Estimates, from a fitted model

Moreover, Al4 Ca1 S7 [C2/c, no. 15] has an ML-estimated static dielectric constant of 9.9.